Machine-learning estimates, not calculations

[estimated r2SCAN+rVV10] Pm-3m SmRh(110) on Fm-3m Cs2PtCl6(110) (remark: this method failed a lab check: work of separation): work of separation (WoS) = 1.5 J/m^2
[estimated r2SCAN+rVV10] Fd-3m HfW2(100) on Pnma Cr3C2(001): work of separation (WoS) = 5.5 J/m^2